Formula, Theory, Remark, Formation energy [eV/atom]
silicon magnesium oxynitride glass (Si0.65Mg0.35O1.2N0.3), ML-DFT-r2SCAN, a learned potential made the glass, -2.50